Estimates, from a fitted model

Columns: ML-estimated E_g^dir [eV]; ML-estimated band gap [electronvolts]
Cs2PdTe2 | 1.79, 1.32
Cd3Cl2Te2 | 3.00, 2.57
Na2Ga2SeS3 | 3.61, 3.24
Cs2Sr3Ni2H3I9 | 2.58, 2.53
Na3KO2 | 4.06, 3.46
AlS | 3.59, 2.64
Cu13In3WS16 | 1.81, 1.56
TaAg3Te4 | 1.91, 1.65
LaNO3 | 4.35, 3.68
Cs2AgBiBr5.77I0.23 [Fm-3m] | 2.50, 2.17
ScSBr [Pnma] | 3.28, 3.07
Cu0.16Ag0.84I | 2.43, 2.78
Nb0.02Ti0.98Se4Cu4 | 1.34, 1.18
BaNd4TiSe9 | 1.20, 1.01
H2La2SeS3 [C2/c] | 2.82, 2.78
As2S5Cd | 2.56, 2.28
CsZnAsS4 | 3.14, 2.75
K10Hg3Cl16 [I4/m] | 4.86, 4.21
C3N | 2.95, 2.83
Eu3Ag2Mn2S8 | 1.22, 1.35
CaCu3Si4O12 | 3.12, 2.92
Cd2NiO4 [Fd-3m] | 1.30, 1.18
BiSeCl | 1.74, 1.52
EuTaO4 | 2.99, 4.40
HfBAgS4 | 2.08, 2.23
Sn0.83In0.17S | 1.43, 1.27
Na8PbO6 | 3.13, 2.70
Si2Ru [Cmce] | 1.04, 0.84
Sr0.04Ca0.96Tm6Si7O24 [P21/m] | 7.09, 7.21
AgLa0.91Sn0.09O2 [R-3m] | 3.81, 3.55
Ca4NaGe3S10Cl | 3.66, 3.01
KBaAsS4 | 3.03, 2.93